ML-r2SCAN+U gives CaSr3Mo4O12 (P4/nmm) an electron effective mass along the c axis of 6.1 m₀.